a-Hf30.7Sr6.8La2.4O36.7N23.4 by ML-DFT (r2SCAN) (remark: a learned potential made the glass) → zero-frequency dielectric constant 20.7
CuGa7Sn8O28 (P1) by ML-hybrid DFT (HSE06) → ΔH_f -1.60 eV/atom
CuAu(101) on SrF2(110) (fluorite structure) by ML-r²SCAN+rVV10 with HSE06 band edges → electron Schottky barrier 4.39 eV
interface between Ti3Ga and AlN (0001) by ML-r²SCAN with HSE06 band edges (remark: this method failed a lab check) → electron Schottky barrier 2.80 eV
Ba3InO (Pm-3m, no. 221), (100) face by ML-RPBE → E_ad of H using RPBE -0.49 eV
B4CaN2Sc4Se (P3m1, no. 156) by ML-DFT (r2SCAN) → estimated bandgap 0.00 eV
double-layer CdSeO3(H2O) by ML-r²SCAN+rVV10 (remark: this method failed a lab check) → W_sep 0.256 J/m²
Ir4Sn6Y (I-42m, no. 121), (110) face by ML-RPBE → E_ad of H using RPBE -0.53 eV